Surrogate-model predictions

Fd-3m ZrW2(110) on Fm-3m La(100) / ML-predicted r2SCAN+rVV10 / W_sep: 3.2 J/m2
Cr(100) deposited on CuBSe₂(110) / ML-predicted r2SCAN+rVV10 (remark: this method failed a lab check: work of separation) / W_sep: 2.5 J/m2
VIr₃(110) deposited on BiI₃(01-12) / ML-predicted r2SCAN+rVV10 (remark: this method failed a lab check: work of separation) / W_sep: 2 J/m2
Ag(110) deposited on SrSe(100) / ML-predicted r2SCAN+rVV10 (remark: this method failed a lab check: work of separation) / W_sep: 0.7 J/m2
P6/mmm NdGa2(10-12) on Pm-3m MgAg(111) / ML-predicted r2SCAN+rVV10 / W_sep: 2.1 J/m2
YbSi₂(10-11) deposited on LaPb₃(110) / ML-predicted r2SCAN+rVV10 / W_sep: 1.2 J/m2
P4/mmm MnPd(110) on P-62m SrP(10-10) / ML-predicted r2SCAN+rVV10 (remark: this method failed a lab check: work of separation) / W_sep: 1.9 J/m2
Zn(0001) on YTaO4(010) (M′-fergusonite structure) / ML-predicted r2SCAN+rVV10 (remark: this method failed a lab check: a work of adhesion's change between two substrates) / W_sep: 0.5 J/m2
P42/mnm RuO2(110) on I41md NbP(103) / ML-predicted r2SCAN+rVV10 / W_sep: 1.8 J/m2
Cr₂AlC(0001) deposited on OsSi(100) / ML-predicted r2SCAN+rVV10 (remark: this method failed a lab check: work of separation) / W_sep: 5.3 J/m2
film of Al(001) on NbO(110) (niobium monoxide structure) / ML-predicted r2SCAN+rVV10 (remark: this method has passed no lab check, and failed one on pairs that react) / W_sep: 2.8 J/m2
Ir(111) deposited on PtSe₂(0001) / ML-predicted r2SCAN+rVV10 / W_sep: 1.6 J/m2
Pm-3m TbZn(100) on Im-3m Fe(100) / ML-predicted r2SCAN+rVV10 / W_sep: 3.2 J/m2
MoC(10-10) deposited on Nb₅B₆(010) / ML-predicted r2SCAN+rVV10 / W_sep: 5.4 J/m2
Pm-3m LuPd(100) on Pm-3m MgPd(110) / ML-predicted r2SCAN+rVV10 / W_sep: 2.6 J/m2
Pd₃Sn(100) deposited on ZrN(100) / ML-predicted r2SCAN+rVV10 / W_sep: 2.9 J/m2
Cmcm Hf3AlN(010) on Pm-3m LaZn(110) / ML-predicted r2SCAN+rVV10 / W_sep: 2.8 J/m2
YGe₃(001) deposited on Ge₄As₂Te₇(0001) / ML-predicted r2SCAN+rVV10 (remark: this method failed a lab check: work of separation) / W_sep: 0.8 J/m2
Ta(110) deposited on BaNb₄O₆(100) / ML-predicted r2SCAN+rVV10 / W_sep: 3.6 J/m2
Sb(0001) deposited on FeAl₆(001) / ML-predicted r2SCAN+rVV10 / W_sep: 1 J/m2
P63/mmc Zn(0001) on Fm-3m NaBr(100) / ML-predicted r2SCAN+rVV10 (remark: this method failed a lab check: work of separation) / W_sep: 0.4 J/m2
LaB₆(111) deposited on Pt₂B(10-10) / ML-predicted r2SCAN+rVV10 / W_sep: 2.4 J/m2
YIr₂(100) deposited on MgAu(100) / ML-predicted r2SCAN+rVV10 / W_sep: 2.9 J/m2
Co₂FeAl(111) deposited on SrBr₂(100) / ML-predicted r2SCAN+rVV10 (remark: this method failed a lab check: work of separation) / W_sep: 0.9 J/m2